# Predictions of a model fitted to DFT for known or invented materials

Q: What does ML-DFT (r2SCAN) give for a (1 1 0)-oriented surface of tetragonal RuAgZn2 intermetallic (P4/mmm)?
A: The r²SCAN adsorption energy of H is -0.59 eV.